formula & method & remark & work of adhesion W$_{ad}$ for rigid separation [J m-2] \\
\hline
largely disordered Zr$_3$Mo–amorphous alumina interface, with 4.5 interfacial O atoms per nm² & ML-r²SCAN & a learned potential made the glass & 3.01 \\
Pt$_3$Bi–amorphous hafnium oxide interface & ML-r²SCAN & a learned potential made the glass & 0.58 \\
MnMo–amorphous zirconia interface & ML-r²SCAN & a learned potential made the glass & 3.00 \\
Sn$_3$Tc–amorphous hafnium oxide interface & ML-r²SCAN & a learned potential made the glass & 0.42 \\
Sr$_3$Sb–amorphous alumina interface & ML-r²SCAN & a learned potential made the glass & 2.39 \\
crystalline Sc on amorphous Al2O3 with 4.5 O/nm² between them & ML-r²SCAN & a learned potential made the glass & 3.57 \\
CoZn–amorphous alumina interface & ML-r²SCAN & a learned potential made the glass & 0.84 \\
CdHf–amorphous zirconia interface, with 7 interfacial O atoms per nm² & ML-r²SCAN & a learned potential made the glass & 3.87 \\